Formula  Space group  Theory  m_e* (∥ ab) [m_e]
Zn2BO3Cl  R-3c  ML-r2SCAN meta-GGA  0.48
MgMn3O7  R-3  ML-r2SCAN+U+rVV10  1.69
SnMnLi2Te4  I-4m2  ML-r2SCAN+U  0.36
RuCdBa3O6  R-3c  ML-r2SCAN meta-GGA  8.3
CuRhSn2H6  P-3m1  ML-r2SCAN meta-GGA  0.44
Sr4BiSbO  I4mm  ML-r2SCAN+rVV10  0.199
WGeRuO6  P42nm  ML-r2SCAN meta-GGA  2.04
SnCaTl2S4  I-42m  ML-r2SCAN+rVV10  0.67
ordered Ba0.5Sr0.5Te  R-3m  ML-r2SCAN+rVV10  0.36
CsK3Te2O8  P-3m1  ML-r2SCAN meta-GGA  0.59
RbEu(SeO4)2  R-3  ML-r2SCAN meta-GGA  13.6
Ba3(LuO3)2  R-3c  ML-r2SCAN meta-GGA  2.00
Pb3MgBr8  R-3m  ML-r2SCAN+rVV10  0.36
K5AcF8  P3  ML-r2SCAN meta-GGA  0.57
Ga2KFrH8  R-3  ML-r2SCAN meta-GGA  0.55
KAsF6  R-3  ML-r2SCAN meta-GGA  0.88
MgSb2O6  P-31m  ML-r2SCAN meta-GGA  0.31
Rb2KCs3Sb2  R3  ML-r2SCAN+rVV10  0.221
Ti3Zn2Si3O14  P3  ML-r2SCAN+U  5.5
AuMgAgF6  P-31c  ML-r2SCAN+U  7.3
La2BaHfO6  R-3  ML-r2SCAN meta-GGA  1.18
Na8Lu2PaSe8S  R-3  ML-r2SCAN meta-GGA  7.4
PbAgCsCl6  P312  ML-r2SCAN+rVV10  1.72
Be2Sm2CO7  P-42_1m  ML-r2SCAN meta-GGA  1.02
Ta3TeI3Cl4  P3m1  ML-r2SCAN+rVV10  4.6
Ag3Br2I  P3m1  ML-r2SCAN+rVV10  0.236
CaZnAsF  P4/nmm  ML-r2SCAN meta-GGA  0.210
BeZn4Se5  I-4  ML-r2SCAN+rVV10  0.158
Fe6CaSiO12  I4_1/acd  ML-r2SCAN+U  9.2
Pb3RaO4  P-62c  ML-r2SCAN meta-GGA  0.53
CaCdSi2As4  I-4  ML-r2SCAN meta-GGA  0.37
Bi2MgTe4  R-3m  ML-r2SCAN+rVV10  0.194